crystal	symmetry	functional	refractive index (RI)
Ba₃V₂O₈	R3̄m	ML-HSE	1.88
Bi2MnS4	C2/m	ML-r²SCAN and PBEsol+U	3.41
SrMgMo₂O₈	I4̄m2	ML-HSE	1.76
BaCu₃Ti₄O₁₂	Im3̄	ML-HSE	2.42
Ba2WO4	Pbca	ML-HSE	2.26
Ca₇HgMo₈O₃₂	Fdd2	ML-r²SCAN	1.96
Ba₅La₆Hf₇O₂₈	P1	ML-r²SCAN, of the electrons alone, at long wavelengths	2.10
LiRaCuF₆	P312	ML-r²SCAN and HSE06	1.555
NaInO2	Pna21	ML-r²SCAN, of the electrons alone, at long wavelengths	1.81
SnNb₂O₆	C2/c	ML-r²SCAN, of the electrons alone, at long wavelengths	2.52
LiGaTiSiO6	Cm	ML-r²SCAN, of the electrons alone, at long wavelengths	1.94
SiVO4	P-421m	ML-HSE06, on the structure from r²SCAN+U, of the electrons alone, at long wavelengths	2.24
Cs₂RbGdF₆	P2₁/c	ML-r²SCAN	1.468
Tl3GeF7	P63/mmc	ML-r²SCAN and r²SCAN+rVV10	1.75
Y(OH)2F	P21/m	ML-HSE	1.666
FrZn(HSeO₃)₂Br	P2/c	ML-r²SCAN	1.72
GeCu₂O₆	Cm	ML-r²SCAN+U and HSE06	2.30
GeF₄	Fdd2	ML-HSE	1.401
Sr₂Gd(BO₃)₂Cl	P2₁/m	ML-r²SCAN and HSE06	1.71
laurionite-type Sr(OH)I	-	ML-r²SCAN and r²SCAN+rVV10	1.82
SmAsO₄	I4₁/amd	ML-HSE	1.79
Cs3BiSb2O6	P-3m1	ML-HSE06, on the structure from r²SCAN+U, of the electrons alone, at long wavelengths	2.02
Au(NH3)2Br	Pmc21	ML-HSE	1.86
YIr3(LaO3)4	R32	ML-HSE	2.30
Ca₂MgZr₃O₉	Cm	ML-HSE	1.92
RbGeCl₃	Pna2₁	ML-r²SCAN and r²SCAN+rVV10	1.80
Rb₂NaZnH₆	C2/m	ML-r²SCAN+U and HSE06	1.68
SrGaAuBr6	P-1	ML-HSE	1.82
Sm₂CoMnO₆	P2₁/c	ML-HSE	2.35
POH	Pbca	ML-HSE	1.74
Ca₃Ta₃ZnCuO₁₂	Pm3̄m	ML-HSE	2.07
SrPtF6	R-3	ML-r²SCAN	1.546